Estimates, from a fitted model

# ML-estimated Debye temperature [kelvin]; ML-estimated modulus of elasticity [GPa]; ML-estimated indentation hardness [GPa]; ML-estimated enthalpy of formation from the elements [eV/atom]; ML-estimated room-temperature thermal conductivity [W m⁻¹ K⁻¹]
RhN, 457 268 13.7 0.08 51
Dy3Ni2In1.34Ga0.66As2.9, 265 121 5.2 -1.0 8.8
BaCr2Sb2 (space group I4/mmm), 217 60 2.59 -0.49 8.7
K3MnSi6N6, 535 137 8.8 -0.79 6.1
MoTe1.15Se0.85, 225 75 2.58 -0.49 14.2
SrY2ZnO5, 458 174 8.0 -3.3 2.33
YGeRh, 342 162 6.0 -1.0 12.2
V0.15Ta0.85, 251 168 1.93 0.00 34.7
PbSr3H2, 221 46.6 1.61 -0.61 1.37
Cs3In1.98Te0.02, 90.1 10.3 0.69 -0.22 0.51
TaAsSn (space group P4/nmm), 294 169 4.29 -0.32 9.2
Ti1.96Ni2Sn1.04 (space group #136), 379 184 9.9 -0.51 8.0
CuAs, 256 76 2.46 -0.02 21.6
Zr0.87Ti0.13Zn2, 339 157 6.1 -0.38 18.2
Cd0.5Zn0.5, 247 75 0.360 -0.02 96
Bi0.9Nb0.1Pb0.01S0.56Se0.01Te0.43, 160 46.9 1.06 -0.33 0.451